Q: What does ML-r²SCAN give for Li₄B₃C₅ in P-6m2, no. 187?
A: The direction-averaged coefficient of linear thermal expansion (CLTE) at 300 K is 9.9 ppm/°C.

Task: estimate the ML-r2SCAN, quasi-harmonic to first order result for CaBiMgRuO₆ in Pc, no. 7.
Answer: average linear CTE at 300 K (r2SCAN) 9.1 ppm/°C

Q: What does ML-r2SCAN, quasi-harmonic to first order give for Nd2SbTe in R-3m?
A: The average linear CTE at 300 K (r2SCAN) is 10.9 ppm/°C.

Q: What does ML-r2SCAN+rVV10 give for LiY₂SnS₂ in Pmmm, no. 47?
A: The direction-averaged coefficient of linear thermal expansion (CLTE) at 300 K is 13.7 ppm/°C.